Machine-learning estimates, not calculations

At the surrogate HSE06 level, B replacing Al adjacent to Te replacing O in sapphire (Al2O3) shows a pair binding energy (> 0 is attractive) for (B_{Al}–Te_{O})′′ formed from B_{Al}′′ + Te_{O}× of 1.92 eV. According to ML-estimated HSE06, interstitial Te (Te_{i}) diffusion in polar orthorhombic HfO2 (neutral) has a migration barrier of 1.08 eV.